Estimates for ideal, clean interfaces

| crystal | theory | work of separation [J/m^2] |
|---|---|---|
| RuB$_{2}$(001)/TaN(11$\bar{2}$0) (P$\bar{6}$2m) junction | ML-predicted r2SCAN+rVV10 | 3.01 |
| I41/amd WB(001) on Fm-3m Co2MnSn(111) | ML-predicted r2SCAN+rVV10 | 4.68 |
| I4/mmm In(110) on P-421c Pd4S(001) | ML-predicted r2SCAN+rVV10 | 3.23 |
| Hf(10$\bar{1}$0)/WB$_{2}$(0001) junction | ML-predicted r2SCAN+rVV10 | 6.34 |